Estimated by a model fitted to DFT

Compound & Theory & Remark & Result \\
\hline
rutile-type SiO$_2$(100)/Au(111) interface & surrogate r2SCAN+rVV10 & this method failed a lab check: a work of adhesion's change between two substrates & ideal work of separation (W$_{sep}$) 0.39 J/m2 \\
tetragonal Sr$_4$P$_2$O(101)/wurtzite-derived Mg$_2$PN$_3$(100) & surrogate r2SCAN+rVV10 & - & separation work 1.13 J/m2 \\
face-centered cubic Pt(100)/orthorhombic LaLuO$_3$(100) & surrogate r2SCAN+rVV10 & this method failed a lab check: work of separation & separation work 1.91 J/m2 \\
hexagonal Li$_3$As(0001)/hexagonal BaAgP(11$\bar{2}$0) & surrogate r2SCAN+rVV10 & - & separation work 0.87 J/m2 \\
cubic Ir$_3$Ge$_7$(110)/tetragonal Mo$_2$N(101) & surrogate r2SCAN+rVV10 & - & separation work 4.33 J/m2 \\
hexagonal Hf(10$\bar{1}$0)/orthorhombic Cu$_3$Ge(001) & surrogate r2SCAN+rVV10 & - & separation work 3.5 J/m2 \\
orthorhombic PtSi(101)/tetragonal Ga$_2$AsP(112) [zincblende (110)] & surrogate r2SCAN+rVV10 & this method failed a lab check: work of separation & separation work 1.51 J/m2 \\
full-Heusler Co$_2$FeAl(100)/rhombohedral NaTmS$_2$(10$\bar{1}$4) & surrogate r2SCAN+rVV10 & this method failed a lab check: work of separation & separation work 2.01 J/m2 \\
orthorhombic PtSi(011)/hexagonal Dy(10$\bar{1}$0) & surrogate r2SCAN+rVV10 & - & separation work 3.72 J/m2 \\
Cmcm Fe3Al2Si4(010) on P-31m CaSb2O6(10-11) & surrogate r2SCAN+rVV10 & this method failed a lab check: work of separation & separation work 2.69 J/m2 \\
hexagonal NbAu$_2$(10$\bar{1}$0)/orthorhombic BaAg$_2$(011) & surrogate r2SCAN+rVV10 & - & separation work 2.17 J/m2 \\
face-centered cubic Pt(110)/ilmenite-type CaSnO$_3$(01$\bar{1}$2) & surrogate r2SCAN+rVV10 & this method failed a lab check: work of separation & separation work 1.64 J/m2 \\
I4/mmm SrGa4(112) on Fm-3m Ni(110) & surrogate r2SCAN+rVV10 & - & separation work 3.2 J/m2 \\
Pm-3m YPt3(100) on F-43m ScPdSb(100) & surrogate r2SCAN+rVV10 & this method failed a lab check: work of separation & separation work 2.98 J/m2 \\
rhombohedral Ni$_3$S$_2$(10$\bar{1}$1)/orthorhombic FeP$_2$(101) & surrogate r2SCAN+rVV10 & this method failed a lab check: work of separation & separation work 2.25 J/m2 \\
Pm-3m FeRh(110) on I-42d CuInTe2(001) & surrogate r2SCAN+rVV10 & this method failed a lab check: work of separation & separation work 1.78 J/m2 \\
orthorhombic CoGe$_2$(111)/trigonal Ag$_2$BaS$_2$(0001) & surrogate r2SCAN+rVV10 & this method failed a lab check: work of separation & separation work 1.01 J/m2 \\
Fm-3m Mg2Si(110) on C2221 Y3TaO7(100) & surrogate r2SCAN+rVV10 & - & separation work 1.47 J/m2 \\
LaCrO3 (100) with a ThNi2 (10-11) overlayer & surrogate r2SCAN+rVV10 & this method failed a lab check: work of separation & separation work 2.11 J/m2 \\
orthorhombic Zn$_2$SnO$_4$(010) [spinel (110)]/tetragonal InGaAs$_2$(100) [zincblende (110)] & surrogate r2SCAN+rVV10 & - & separation work 1.43 J/m2 \\
hexagonal YCu$_5$(10$\bar{1}$0)/cubic Pd$_3$Sn(100) & surrogate r2SCAN+rVV10 & - & separation work 3.78 J/m2 \\
wolframite-type InNbO$_4$(110)/trigonal SiO$_2$(10$\bar{1}$0) & surrogate r2SCAN+rVV10 & - & separation work 1.83 J/m2 \\
face-centered cubic Th(100)/orthorhombic YGe(111) & surrogate r2SCAN+rVV10 & - & separation work 2.04 J/m2 \\
A15 W(100)/cubic Mo$_3$Si(100) & surrogate r2SCAN+rVV10 & - & separation work 6.53 J/m2 \\